These calculated values have been blurred a little, so none is exact

- monoclinic HfO2 (space group P21/c), C on O's site next to Nb on Hf's site: approximate HSE06 -2/-3 charge-state transition energy above the VBM 5.36 eV